ML-DFT (r2SCAN) gives NiRh₃Zr₄ (Pm, No. 6) a bulk modulus K of 156 GPa.

ML-r2SCAN and r2SCAN+rVV10 gives BiSi₂Se₆ (P2₁/c, No. 14) an ε(0) of 14.7.

ML-DFT (r2SCAN) gives the (010) surface of Ba2CaAlO4F (Ima2) a surface energy per unit area of 0.86 J m⁻².

ML-r2SCAN+U predicts that CrFeCu₂O₄ (P3̄m1, No. 164) (remark: without LO-TO splitting) has a top zone-centre optical mode of 736 cm⁻¹.